A fitted model's guesses for materials that may not exist (not calculations).

According to ML-r2SCAN meta-GGA, the neutral point defect v_Al in Al₃BN₂V₄ (space group P6₃/mmc) (Al-rich growth conditions) has a formation energy E_f of 2.15 eV.
According to ML-r2SCAN meta-GGA, the interface between RhZr and a-Al₂O₃ (remark: a learned potential made the glass) has a work of separation with slabs frozen at the interface geometry of 2.89 J m-2.